- C36MnSi35 (space group P3m1): ML-r2SCAN meta-GGA energy of formation -0.25 eV/atom
- ordered ZnTe0.25Se0.75 (space group P-43m), substitutional Co impurity at the Zn site (Co_Zn): ML-r²SCAN+rVV10 with HSE06 band edges (remark: further charges may be stable) transition level above valence band (0/-1) 1.91 eV